{"formula": "Im-3m Fe(110) on R3m KBrO3(11-20), fit 2", "xc": "ML-r²SCAN+rVV10 with HSE06 band edges", "remark": "this method failed a lab check", "electron injection barrier [eV]": 2.09}